Machine-learning estimates, not calculations

ML-r2SCAN+rVV10 gives Pm-3m ThRh3(111) on Pm-3m ZrIr3(111) an interfacial work of separation of 4.79 J m-2.